Compound & Symmetry & Case & Method & E$_{surf}$ [J m-2] \\
\hline
Sr$_3$In$_{11}$ & P3m1 & (20$\bar{2}$1) surface & ML-r2SCAN+rVV10 & 0.65 \\
ScMn$_3$Si & P4/nmm & (101) surface & ML-r²SCAN & 1.73 \\
TiNiPb$_2$ & Pmma & (001) surface & ML-GGA-PBEsol & 0.32 \\
Mn5Sn & P-3m1 & (10-11) surface & ML-r²SCAN & 1.38 \\